A fitted model's guesses for possibly hypothetical materials:

Formula & Method & Remark & Result \\
\hline
trigonal Te(10$\bar{1}$0)/tetragonal ZnF$_2$(100) heterojunction, lattice match 2 & ML-r2SCAN+rVV10 with HSE06 band edges & - & valence band offset (Te relative to ZnF$_2$) 5.2 eV \\
monoclinic NdSe$_2$(100)/tetragonal CuGaSe$_2$(110) heterojunction & ML-r2SCAN+rVV10 with HSE06 band edges & 4f levels left out & valence band offset (NdSe$_2$ relative to CuGaSe$_2$) 0.0 eV \\
monoclinic BaTi$_2$O$_5$(10$\bar{1}$)/tetragonal CuGaS$_2$(110) heterojunction, lattice match 2 & ML-r2SCAN+rVV10 with HSE06 band edges & - & valence band offset (BaTi$_2$O$_5$ relative to CuGaS$_2$) -2.1 eV \\
trigonal Sm$_2$O$_2$S(0001)/orthorhombic CsO(011) heterojunction & ML-r2SCAN+rVV10 with HSE06 band edges & 4f levels left out & valence band offset (Sm$_2$O$_2$S relative to CsO) -2.8 eV \\
Fm-3m CaF2(111) on Fm-3m BaS(100) & ML-r2SCAN+rVV10 with HSE06 band edges & - & valence band offset (CaF$_2$ relative to BaS) -4.5 eV \\
tetragonal CuGaTe$_2$(110)/cubic KMnF$_3$(100) heterojunction & ML-r2SCAN+rVV10 with HSE06 band edges & - & valence band offset (CuGaTe$_2$ relative to KMnF$_3$) 1.6 eV \\
fluorite-type HgF$_2$(100)/orthorhombic Bi$_2$TeO$_6$(010) heterojunction & ML-r2SCAN+rVV10 with HSE06 band edges & - & valence band offset (HgF$_2$ relative to Bi$_2$TeO$_6$) -0.7 eV \\
hexagonal CdSe(10$\bar{1}$0)/tetragonal Ba$_2$HfS$_4$(001) heterojunction & ML-r2SCAN+rVV10 with HSE06 band edges & - & valence band offset (CdSe relative to Ba$_2$HfS$_4$) 0.3 eV \\
orthorhombic YBO$_3$(100)/orthorhombic BaSiN$_2$(010) heterojunction & ML-r2SCAN+rVV10 with HSE06 band edges & - & valence band offset (YBO$_3$ relative to BaSiN$_2$) -3.3 eV \\
tetragonal InGaSb$_2$(100) [zincblende (110)]/chalcopyrite MgGeAs$_2$(100) heterojunction & ML-r2SCAN+rVV10 with HSE06 band edges & - & valence band offset (InGaSb$_2$ relative to MgGeAs$_2$) 0.6 eV \\
R-3m BaNiF6(10-10) on R-3m Ba2NF(10-14) & ML-r2SCAN+rVV10 with HSE06 band edges & - & valence band offset (BaNiF$_6$ relative to Ba$_2$NF) -3.0 eV \\
hexagonal BN(0001)/palmierite-type Ba$_3$V$_2$O$_8$(0001) heterojunction & ML-r2SCAN+rVV10 with HSE06 band edges & - & valence band offset (BN relative to Ba$_3$V$_2$O$_8$) -1.1 eV \\